ML estimates for materials that may not exist.

Formula & Functional & Interface energy [J/m²] \\
\hline
Ti3SiC2 on 6H-SiC(0001) & ML-r²SCAN & 0.40 \\
AlN(10-10)/LaIr2 interface & ML-r²SCAN & 1.89 \\
ZnSe(001)/LuSi interface & ML-r²SCAN & -0.82 \\
AlGaSb2(110)/ErAs interface & ML-r²SCAN & 0.73 \\